Surrogate-model predictions

We ran ML-hybrid DFT (HSE06) on the H(i)–Mn(i) center in alpha-Al2O3 (#167) (remark: shallow levels aren't counted) and found that its transition level below conduction band (+3/+2) is 5.37 eV.